amorphous lead germanium oxide (Pb0.77Ge0.23O1.23) / ML-r2SCAN with HSE06's shift (remark: a learned potential made the glass; this method failed a lab check) / predicted Tauc gap energy E_T 3.0 eV